Rough figures, taken from calculations and perturbed at random

We ran approximate HSE06 hybrid DFT on a divacancy (V2) (Vac_Si–Vac_Si) in Si and found that its binding energy of the complex (Vac_Si′ + Vac_Si′ ⇌ (Vac_Si–Vac_Si)′′, isolated defects minus complex) is 2.16 eV.

We ran approximate HSE06 hybrid DFT on a defect pair of a Si-on-Zr substitution and an O self-interstitial (Si_Zr–O_i) in m-ZrO2 and found that its binding energy of the complex (Si_Zr^× + O_i^• ⇌ (Si_Zr–O_i)^•, isolated defects minus complex) is 1.01 eV.

We ran approximate HSE06 hybrid DFT on a defect pair of a Fe-on-Ga substitution and an In-on-Ga substitution (Fe_Ga–In_Ga) in GaN and found that its (0/+) charge transition level above the VBM is -0.09 eV.

When Zr on Al's site next to interstitial H in α-Al2O3 (space group R-3c) is calculated with approximate HSE06 hybrid DFT, the binding energy of the complex (Zr_Al^× + H_i′ ⇌ (Zr_Al–H_i)′, isolated defects minus complex) is 1.22 eV.

When vacancy-mediated Zn diffusion on the Rh sublattice in Rh is calculated with approximate r2SCAN meta-GGA, the E_mig for 3D diffusion is 1.42 eV.

When a defect pair of a Mo-on-In substitution and a Zn-on-In substitution (Mo_In–Zn_In) in c-In2O3 is calculated with approximate HSE06 hybrid DFT, the binding energy of the complex (neutral defects, isolated defects minus complex) is 2.56 eV.

We ran approximate HSE06 hybrid DFT on a defect pair of a Cl-on-S substitution and a Cl-on-S substitution (Cl_S–Cl_S) in 2H-MoS2 and found that its binding energy of the complex (neutral defects, isolated defects minus complex) is 0.6 eV.

When a defect pair of a S-on-O substitution and a Zr-on-Ga substitution (S_O–Zr_Ga) in β-Ga2O3 is calculated with approximate HSE06 hybrid DFT, the binding energy of the complex (neutral defects, isolated defects minus complex) is -0.41 eV.

When vacancy-mediated Ti diffusion on the Sn sublattice in rutile SnO2 (charge state -4) is calculated with approximate r2SCAN meta-GGA, the migration barrier E_m in the [0 0 1] direction is 2.75 eV.

When a defect pair of a Ba-on-Hf substitution and a Ca-on-Hf substitution (Ba_Hf–Ca_Hf) in m-HfO2 is calculated with approximate HSE06 hybrid DFT, the binding energy of the complex (Ba_Hf′′ + Ca_Hf′′ ⇌ (Ba_Hf–Ca_Hf)′′′′, isolated defects minus complex) is -0.28 eV.

We ran approximate HSE06 hybrid DFT on Si on B's site next to a vacancy of B in cubic BAs (space group F-43m) and found that its acceptor ionization energy (-/0) is 1.34 eV.

We ran approximate HSE06 hybrid DFT on a defect pair of a Sc-on-Hf substitution and an Y-on-Zr substitution (Sc_Hf–Y_Zr) in monoclinic HfZrO4 (space group Pc) (ordered mixed crystal) (remark: the host may rearrange around Sc_Hf–Y_Zr(+1)) and found that its (0/+) charge transition level above the VBM is 0.8 eV.

We ran approximate HSE06 hybrid DFT on a defect pair of a B-on-Ga substitution and a N-on-As substitution (B_Ga–N_As) in GaAs and found that its binding energy of the complex (neutral defects, isolated defects minus complex) is -0.95 eV.

When a defect pair of a Nb-on-Ti substitution and a Ti vacancy defect (Nb_Ti–Vac_Ti) in tetragonal SrTiO3 (space group I4/mcm) is calculated with approximate HSE06 hybrid DFT (remark: sensitive to the host's soft mode; the perfect host can distort, which the reference lacks; the host may rearrange around Nb_Ti–v_Ti(+1); Nb_Ti–v_Ti can rearrange into a lower defect; the host may rearrange around v_Ti(0); v_Ti can rearrange into a lower defect), the binding energy of the complex (Nb_Ti^• + Vac_Ti^× ⇌ (Nb_Ti–Vac_Ti)^•, isolated defects minus complex) is -0.28 eV.

When vacancy-mediated O diffusion on the C sublattice in diamond-cubic C (charge state -1, unpaired electrons: 3) is calculated with approximate HSE06 hybrid DFT (remark: The lowest form's or the saddle's largest moves, in the smaller cell and then in HSE06, add up to over 0.8 Å, so HSE06's value is less sure; If the spin changes on the way, to 1 unpaired electrons, the barrier in r2SCAN could be as low as 4.81 eV; If the spin changes on the way, to 1 unpaired electrons, the barrier in HSE06 could be as low as 5.16 eV), the E_mig for 3D diffusion is 5.32 eV.

When a defect pair of a C-on-Si substitution and a Ti-on-Si substitution (C_Si–Ti_Si) in beta-Si3N4 is calculated with approximate HSE06 hybrid DFT, the (3-/2-) charge transition level below the CBM is 0.64 eV.

We ran approximate HSE06 hybrid DFT on Zr on Si's site next to a vacancy of O in α-quartz SiO2 (space group P3221) and found that its binding energy of the complex (neutral defects, isolated defects minus complex) is 0.09 eV.

When interstitial Ar diffusion in GaP (charge state 0) is calculated with approximate r2SCAN meta-GGA, the E_mig for 3D diffusion is 0.51 eV.

When vacancy-mediated C diffusion on the O sublattice in ZnO (charge state 0) is calculated with approximate HSE06 hybrid DFT, the E_mig for 3D diffusion is 1.98 eV.

We ran approximate HSE06 hybrid DFT on interstitial Ru diffusion in ZnSe (charge state +2) (remark: The program warned of excitonic_instability at the lowest form or on the highest hop, so an electronic state may not be the lowest; At the highest saddle the closed shell isn't the lowest electronic state; If the spin changes on the way, to 2 unpaired electrons, the barrier in r2SCAN in the smaller cell could be as low as 1.50 eV; If the spin changes on the way, to 4 unpaired electrons, the barrier in r2SCAN could be as low as 1.34 eV) and found that its E_mig for 3D diffusion is 2.3 eV.

When Cr migration by the interstitial mechanism in LaAlO3 (space group R-3c) (rhombohedral, charge +2, unpaired electrons: 4) is calculated with approximate r2SCAN meta-GGA, the E_mig for 3D diffusion is 2.09 eV.

When a defect pair of a C-on-N substitution and a Ca-on-Al substitution (C_N–Ca_Al) in AlN is calculated with approximate HSE06 hybrid DFT, the binding energy of the complex (Fermi energy at mid-gap, isolated defects minus complex) is -0.48 eV.

We ran approximate HSE06 hybrid DFT on a defect pair of a La-on-Zr substitution and a N-on-O substitution (La_Zr–N_O) in tetragonal ZrSiO4 (space group I4_1/amd) and found that its binding energy of the complex (La_Zr′ + N_O^• ⇌ (La_Zr–N_O)^×, isolated defects minus complex) is 0.27 eV.

When a defect pair of a Si-on-B substitution and a N vacancy defect (Si_B–Vac_N) in h-BN is calculated with approximate HSE06 hybrid DFT, the binding energy of the complex (Si_B^• + Vac_N^× ⇌ (Si_B–Vac_N)^•, isolated defects minus complex) is 2.34 eV.